ML-r2SCAN meta-GGA predicts that a-HfO2 with a Hf3Fe overlayer (remark: a learned potential made the glass) has an unrelaxed work of separation of 3.7 J/m^2.
ML-r2SCAN meta-GGA gives PdTi on amorphous ZrO2 with 4.5 O/nm² between them (remark: a learned potential made the glass) an unrelaxed work of separation of 4.1 J/m^2.
ML-r2SCAN meta-GGA gives Ba3W on amorphous SiO2 (remark: a learned potential made the glass) an unrelaxed work of separation of 2.9 J/m^2.
ML-r2SCAN meta-GGA predicts that a-ZrO2 with a largely disordered PbTi overlayer, interfacial oxygen 4.5 nm⁻² (remark: a learned potential made the glass) has an unrelaxed work of separation of 3.4 J/m^2.
ML-r2SCAN meta-GGA gives a-HfO2 with a crystalline Au3Cu overlayer (remark: a learned potential made the glass) an unrelaxed work of separation of 0.6 J/m^2.
ML-r2SCAN meta-GGA gives Tl3Cd on amorphous ZrO2 (remark: a learned potential made the glass) an unrelaxed work of separation of 0.3 J/m^2.
ML-r2SCAN meta-GGA predicts that a-HfO2 with an Ag3Pt overlayer, interfacial oxygen 4.5 nm⁻² (remark: a learned potential made the glass) has an unrelaxed work of separation of 2.7 J/m^2.
ML-r2SCAN meta-GGA gives a-Al2O3 with a SbTa overlayer (remark: a learned potential made the glass) an unrelaxed work of separation of 0.2 J/m^2.
ML-r2SCAN meta-GGA predicts that a-HfSiO4 with an IrTa overlayer (remark: a learned potential made the glass) has an unrelaxed work of separation of 2.1 J/m^2.
ML-r2SCAN meta-GGA predicts that a-Al2O3 with a crystalline Ta3WRe4 overlayer, interfacial oxygen 4.5 nm⁻² (remark: a learned potential made the glass) has an unrelaxed work of separation of 2.2 J/m^2.
ML-r2SCAN meta-GGA predicts that a-HfO2 with a ReSi3 overlayer (remark: a learned potential made the glass) has an unrelaxed work of separation of 1.9 J/m^2.
ML-r2SCAN meta-GGA gives a-HfO2 with a crystalline HfSc overlayer, interfacial oxygen 7 nm⁻² (remark: a learned potential made the glass) an unrelaxed work of separation of 3.3 J/m^2.
ML-r2SCAN meta-GGA gives a-SiO2 with a crystalline HfNbN2 overlayer (remark: a learned potential made the glass) an unrelaxed work of separation of 0.5 J/m^2.
ML-r2SCAN meta-GGA gives a-HfSiO4 with a Ga overlayer, interfacial oxygen 2 nm⁻² (remark: a learned potential made the glass) an unrelaxed work of separation of 1.0 J/m^2.
ML-r2SCAN meta-GGA gives a-ZrO2 with a CaV overlayer (remark: a learned potential made the glass) an unrelaxed work of separation of 3.4 J/m^2.
ML-r2SCAN meta-GGA gives ReW on amorphous Al2O3 (remark: a learned potential made the glass) an unrelaxed work of separation of 2.5 J/m^2.
ML-r2SCAN meta-GGA gives Co on amorphous HfO2 (remark: a learned potential made the glass) an unrelaxed work of separation of 2.1 J/m^2.
ML-r2SCAN meta-GGA gives a-HfSiO4 with a Ru3Al overlayer (remark: a learned potential made the glass) an unrelaxed work of separation of 1.3 J/m^2.
ML-r2SCAN meta-GGA gives a-HfO2 with a crystalline Ta3HfN4 overlayer, interfacial oxygen 4.5 nm⁻² (remark: a learned potential made the glass) an unrelaxed work of separation of 4.9 J/m^2.
ML-r2SCAN meta-GGA predicts that crystalline Pt on amorphous SiO2 (remark: a learned potential made the glass) has an unrelaxed work of separation of 0.4 J/m^2.
ML-r2SCAN meta-GGA predicts that a-HfO2 with a Nb3Sb overlayer (remark: a learned potential made the glass) has an unrelaxed work of separation of 1.2 J/m^2.
ML-r2SCAN meta-GGA predicts that Pb3La on amorphous HfO2 (remark: a learned potential made the glass) has an unrelaxed work of separation of 1.7 J/m^2.
ML-r2SCAN meta-GGA predicts that a-ZrO2 with a Hf3Zr overlayer (remark: a learned potential made the glass) has an unrelaxed work of separation of 4.4 J/m^2.
ML-r2SCAN meta-GGA predicts that a-ZrO2 with a BaPb overlayer (remark: a learned potential made the glass) has an unrelaxed work of separation of 2.0 J/m^2.